Surrogate-model predictions

With ML-estimated HSE06, we obtain for interstitial Fe paired with an extra, interstitial Mn atom in silicon a fixed-charge binding energy for Fe_i(+1) + Mn_i(+1) → Fe_i–Mn_i(+2) of 0.24 eV.
Calculations on a nearest-neighbor pair of a Cl atom at an interstitial site and F replacing an O atom in argutite (GeO2) with estimated HSE06 yield a pair binding energy (F_O(+1) + Cl_i(+1) → F_O–Cl_i(+2)) of -0.06 eV.
With ML-HSE06, we obtain for a nearest-neighbor pair of tungsten substituting for silicon and beryllium replacing a silicon atom in Si2N2O (Cmc21) an association energy for Be_Si(-2) + W_Si(-1) → Be_Si–W_Si(-3) of -1.01 eV.
Calculations on a nearest-neighbor pair of Ga replacing a Si atom and Fe in place of one Si atom in 4H-SiC (P63mc) with ML-predicted HSE06 yield a binding energy (positive if they attract) (Fe_Si(-1) + Ga_Si(-1) → Fe_Si–Ga_Si(-2)) of -0.47 eV.
Calculations on the W_Hf-V_O pair in HfZrO4 (Pc) (an ordered alloy) with ML-estimated HSE06 yield an association energy for W_Hf(0) + v_O(+1) → W_Hf–v_O(+1) of 0.69 eV.
Calculations on a Cl_O substitution next to an iron atom occupying an aluminum site in α-Al2O3 with ML-estimated HSE06 yield a complex binding energy for total charge +2 of 0.01 eV.
Calculations on bromine substituting for carbon next to interstitial fluorine in C (Fd-3m) with ML-HSE06 yield a binding energy associated with Br_C(0) + F_i(-1) → Br_C–F_i(-1) of 1.1 eV.
Calculations on substitutional Ge on the In site immediately neighbouring As on the O sublattice in InGaZnO4 (P2/m) (an ordered alloy) with estimated HSE06 yield a binding energy for As_O(+5) + Ge_In(+1) → As_O–Ge_In(+6) of -1.08 eV.
With ML-predicted HSE06, we obtain for the Mg_Zn-V_Zn complex in zinc-blende ZnTe a pair binding energy (Mg_Zn(0) + v_Zn(0) → Mg_Zn–v_Zn(0)) of 0.21 eV.
Calculations on a Cu atom occupying a Si site paired with a S atom occupying an O site in α-quartz SiO2 with ML-HSE06 yield a binding energy (positive if they attract) (between neutral defects) of 4.39 eV.
Calculations on As on Ti's site next to interstitial Fe in anatase TiO2 (I41/amd) with surrogate HSE06 yield a binding energy of the +2 complex of 0.1 eV.
With surrogate HSE06, we obtain for F on As's site next to K on Al's site in zinc-blende AlAs (F-43m) a complex binding energy for total charge -1 of 2.55 eV.